Machine-learning estimates for known or invented materials

orthorhombic NaFeGeO4 (space group Pnma)
functional: ML-r2SCAN
elastic shear modulus: 58 GPa

AgSTe2 (space group P-1)
functional: ML-r²SCAN+rVV10
predicted E_g: 0.0 eV

In0.86C0.14 amorphous alloy (2.458 g/cm3)
functional: ML-r²SCAN+rVV10
remark: a learned potential made the glass
formation energy: 0.1 eV per atom

BaMoON2 (space group C2221)
functional: ML-r2SCAN
conduction-band effective mass: 0.9 m_0

Ir (111) on top of MgGa2O4 (001)
functional: ML-r²SCAN+rVV10 with HSE06 band edges
n-type Schottky barrier: 2.1 eV

K2TeSe2 (space group C2/m), (131) surface
functional: ML-r2SCAN
VBM depth below vacuum: 4.3 eV

Mn12In3Pd10Rh5 (space group Cmcm)
functional: ML-r2SCAN
heat of formation: -0.5 eV per atom

triclinic Mg3Sc6AlN9 (space group P-1), Sc-on-N antisite defect (ScN)
functional: ML-DD-RSH-CAM
remark: further charges may be stable
(0/1+) thermodynamic transition level above the valence band edge: 1.7 eV

amorphous Ti0.8Al0.2O1.9 on Ge
functional: ML-r²SCAN with hybrid band edges
remark: a learned potential made the glass; this method failed a lab check
conduction band offset (CBO, the insulator minus the semiconductor): 1.2 eV

Sn (100) on top of LaAlO3 (10−14)
functional: ML-r²SCAN+rVV10
remark: this method failed a lab check
ideal work of separation: 0.7 J m-2

tetragonal Ga4As3P (space group I-42m), vacant P site (VP), in the growth limit that most favours this defect
functional: ML-r²SCAN with HSE06 band edges
remark: further charges may be stable
defect formation energy at mid-gap: 2.6 eV

amorphous B59Si41 oxynitride with 41% N
functional: ML-r²SCAN with HSE06's shift
remark: a learned potential made the glass; this method failed a lab check
predicted Tauc optical gap: 5.1 eV

trigonal Mo5Te4(10-11) slab (space group P3m1)
functional: an ML model of the study of adsorption in HSE06 (starting from r²SCAN's structures)
energy of nitrogen adsorption with the Heyd–Scuseria–Ernzerhof (HSE06) functional: 0.8 eV

triclinic Sr15Ti4V2N18(10-1) slab (space group P1), from the bulk band edges
functional: ML-HSE06
VBM depth below vacuum: 2.3 eV

orthorhombic CaSr2MoN4 (space group Pmn2_1)
functional: ML-r2SCAN
remark: without LO-TO splitting
highest-frequency Γ mode without LO–TO splitting: 865 cm^-1

hexagonal LaY3Se4(10-12) slab (space group P6_3/mmc)
functional: ML-r²SCAN+rVV10
vacuum work function: 2.9 eV